At the ML-r2SCAN level, Nd6Sc3Sb2As3P2 (C2/m) shows an E_f of -1.46 eV/atom.
According to ML-r2SCAN, monoclinic silver palladium chromium sulfide Ag2PdCr2S6 (C2/m) has an E_f of -0.60 eV/atom.